At the ML-DFT-r2SCAN level, the Ag host with Sn solute at T = 650 K shows a GB segregation free energy of -0.1 eV.
At the ML-DFT-HSE06 level, trigonal TaNbGaFeO$_4$F$_8$ (space group P3m1) shows an estimated electronic band gap of 4.4 eV.